Neural-network predictions for known or invented materials.

1. As₂Ag₃ScS₆ [C2/m]: ML-HSE06 high-frequency dielectric constant 11.1
2. Ti₄SiSn₂Ge₂O₁₈ [C2/m]: ML-HSEsol high-frequency dielectric constant 4.60